Properties predicted by machine learning for real and hypothetical materials (not calculations):

Compound; Space group; Case; Theory; Result
ZrAl10Fe6Ni18Ru2; C2/m; -; ML-r2SCAN meta-GGA; transverse sound speed 3.30 km/s
CuKO4; C2/c, #15; -; ML-r2SCAN meta-GGA; net magnetic moment 0.000 μB per atom
Ni2Nb2AuC3; R-3m; -; ML-r2SCAN meta-GGA; Young's modulus 244 GPa
Ag2In7Mg4Ca; I4/mmm, #139; -; ML-r2SCAN meta-GGA; Debye temperature of the mean phonon frequency 220 K
Sn7Ti16HfO48; C2/m, #12; -; ML-r2SCAN meta-GGA; vibrational free energy (100 K) 70.6 meV/atom
Sn3Ag3K3Se3S2O4; P21/m, #11; -; ML-HSE06 hybrid DFT; predicted least direct gap 1.88 eV
LiAlSnGe5AsSe; Imma; -; ML-r2SCAN meta-GGA; formation energy with spin-orbit coupling -0.21 eV/atom
Ba2RhNbO6; R-3; -; ML-r2SCAN meta-GGA; Young's modulus 213 GPa
AsCaFe2O6; R3; -; ML-r2SCAN+U; Young's modulus 176 GPa
SnBa6SeO3; R3m, #160; -; ML-r2SCAN+rVV10; longitudinal sound speed 3.39 km/s
SnZnNP; I212121, #24; -; ML-r2SCAN meta-GGA; largest clamped film e31f 0.239 C/m²
YPt2AlSi; P4/nmm; -; ML-r2SCAN meta-GGA; least unscreened plasma energy over polarisations 3.69 eV
AlZn2La8; C2/m, #12; -; ML-r2SCAN meta-GGA; states at Fermi level 0.93 per eV per atom
SnNiTi; Cmmm, #65; -; ML-r2SCAN meta-GGA; Debye temperature of the mean phonon frequency 346 K
SnRuIn4; C2/c, #15; -; ML-r2SCAN meta-GGA; states at the Fermi level 0.463 per eV per atom
MgKCl2F; P4/mmm, #123; -; ML-r2SCAN+U shifted to the HSE06 gap; efficiency of an ideal solar cell 0.5 μm thick by direct absorption 0.1 %
magnesium chloride (0001) (P-3m1)/cadmium germanium arsenide (100) (I-42d) stack; -; -; ML-r2SCAN+rVV10; shortest distance across 3.46 Å
Mn7Se16O7; P1; -; ML-r2SCAN meta-GGA; cohesive energy 3.61 eV/atom
W13Ti3; R-3m, #166; -; ML-r2SCAN meta-GGA; longitudinal sound speed 5.07 km/s
BeCO3; R-3c; -; ML-r2SCAN meta-GGA; highest phonon frequency 1654 cm-1
ZnAgAsS3; Cc, #9; at a temperature of 300 K; ML-r2SCAN meta-GGA; lattice thermal diffusivity 0.41 mm²/s
silver(001) in contact with Sr-terminated orthorhombic perovskite-type strontium stannate (010); -; -; ML-r2SCAN+rVV10; spacing 2.63 Å
Mg2Te3O8; C2/c, #15; at a temperature of 300 K; ML-r2SCAN meta-GGA; lattice thermal conductivity in 100 nm grains 2.19 W/(m K)
InCdRbBr6; P312, #149; -; ML-r2SCAN+rVV10 shifted to the HSE06 gap; efficiency of an ideal solar cell 0.5 μm thick by direct absorption 0.1 %
RbSrScCl6; P-31c; -; ML-r2SCAN+rVV10 shifted to the HSE06 gap; refractive index at 589 nm (across c) 1.65
Al4W32AuTe4B32; Cmmm, #65; -; ML-r2SCAN meta-GGA; states at Fermi level 0.294 per eV per atom
ZrHfSi2; Amm2; -; ML-r2SCAN meta-GGA; least unscreened plasma energy over polarisations 3.22 eV
CrO3; Pbcm, #57; -; ML-r2SCAN meta-GGA; density 3.00 g/cm³
BaCeGeB8Pb2; I4/mmm, #139; -; ML-r2SCAN+rVV10; largest atomic moment 0.74 μB
Rh16Cu4In6ZrMg2La3; P4mm, #99; -; ML-r2SCAN meta-GGA; bulk over shear modulus 2.70
CaAl4Se7; Pmn21, #31; -; ML-r2SCAN+rVV10 shifted to the HSE06 gap; refractive index at 589 nm (along c) 2.36
ordered Mg2Ge0.5Si0.5; R-3m, #166; -; ML-r2SCAN meta-GGA; vibrational free energy (1000 K) -320 meV/atom